{"compound": "Zn3LaInO6", "space_group": "R3m", "method": "ML-r²SCAN", "me* [m_0]": 0.3}
{"compound": "Ge8H9NO3", "space_group": "P21", "method": "ML-r²SCAN+rVV10", "me* [m_0]": 1.1}
{"compound": "Ra2BaPoO6", "space_group": "R-3", "method": "ML-r²SCAN", "me* [m_0]": 0.6}
{"compound": "BeAl2SiO6", "space_group": "I41/amd", "method": "ML-r²SCAN", "me* [m_0]": 0.5}
{"compound": "Cs2NaPdF6", "space_group": "I4/mmm", "method": "ML-r²SCAN", "me* [m_0]": 5}
{"compound": "Na8NbPd3F18", "space_group": "Amm2", "method": "ML-r²SCAN", "me* [m_0]": 12}
{"compound": "LiAs15", "space_group": "P-1", "method": "ML-r²SCAN+rVV10", "me* [m_0]": 0.5}
{"compound": "SrSiAs2", "space_group": "C2/c", "method": "ML-r²SCAN+rVV10", "me* [m_0]": 0.4}